IrRu<sub>6</sub>V<sub>5</sub> (No. 71) by ML-DFT (r2SCAN) => plasma frequency 3.19 eV
NaSbO<sub>3</sub>/K<sub>x</sub>Na<sub>1−x</sub>SbO<sub>3</sub> (x = 0.5) heterojunction, (001) orientation, at the in-plane lattice constant of CaTi<sub>0.75</sub>Ge<sub>0.25</sub>O<sub>3</sub> by an ML model of a dielectric-dependent hybrid + SOC (remark: this method failed a lab check) => electron barrier from the first layer into the second -0.71 eV
amorphous Si<sub>0.8</sub>Al<sub>0.2</sub>O<sub>1.429</sub>N<sub>0.314</sub> by ML-DFT (r2SCAN) (remark: a learned potential made the glass) => formation energy -2.54 eV/atom
SbSiAs<sub>4</sub>Te<sub>3</sub> (No. 2) by ML-DFT (r2SCAN) => predicted band gap 0.90 eV
ordered AgGaTe<sub>1.5</sub>S<sub>0.5</sub> (No. 5), Ag vacancy (VAg) by ML-hybrid DFT (HSE06) (remark: further charges may be stable) => transition level above valence band (0/-1) 0.02 eV
Ni2GeO4 (Fd-3m), (100) surface by ML-DFT (r2SCAN) => adsorption energy of NH3 by r2SCAN -1.47 eV
Ra<sub>3</sub>FBiO<sub>6</sub> (No. 167) by ML-hybrid DFT (HSE06) => electronic permittivity 3.73
W(110)/LaInO<sub>3</sub>(100) by ML-r2SCAN+rVV10 with HSE06 band edges => electron barrier 0.82 eV